Rough figures, taken from calculations and perturbed at random

formula  symmetry  case  theory  remark  result
zircon-type ZrSiO₄  -  interstitial H atom paired with the O vacancy  approximate hybrid DFT (HSE06)  the atom fills the vacancy  complex binding energy for (V_O–Hᵢ)• formed from V_O× + Hᵢ• (energy cost of separating the pair) 1.79 eV
wurtzite gallium nitride  -  interstitial Li atom paired with Mn replacing Ga  approximate hybrid DFT (HSE06)  -  complex binding energy for Fermi level at the conduction band minimum (energy cost of separating the pair) 0.51 eV
4H-silicon carbide  -  interstitial O atom paired with O replacing C  approximate hybrid DFT (HSE06)  -  complex binding energy for neutral defects (energy cost of separating the pair) 4.83 eV
monoclinic gallium oxide  -  O vacancy paired with Sn replacing Ga  approximate hybrid DFT (HSE06)  Sn_Ga–v_O(+3) has rearranged away from the named sites  complex binding energy for (Sn_Ga–V_O)••• formed from Sn_Ga• + V_O•• (energy cost of separating the pair) -0.71 eV
zincblende aluminum arsenide  -  diffusion of Al-site In via Al vacancies, q=-3  approximate hybrid DFT (HSE06)  -  three-dimensional migration energy 1.78 eV
zincblende gallium arsenide  -  migration of the W interstitial, q=+2, unpaired electrons: 2  approximate DFT (r2SCAN)  The search reached its limit of time before it had tried every likely hop, so a lower path is likelier than usual; If the spin changes on the way, to 4 unpaired electrons, the barrier in r2SCAN could be as low as 1.17 eV; If the spin changes on the way, to 4 unpaired electrons, the barrier in HSE06 could be as low as 1.24 eV  three-dimensional migration energy 1.27 eV
monoclinic ZrO2  P21/c  C on O's site next to interstitial H  approximate hybrid DFT (HSE06)  C_O–H_i(+5) may not be converged  ε(3+/5+) − Ev 2.31 eV
rhombohedral lanthanum aluminate  R3̄c  Si replacing Al paired with Hf replacing Al  approximate hybrid DFT (HSE06)  -  complex binding energy for Fermi level in the middle of the gap (energy cost of separating the pair) -0.43 eV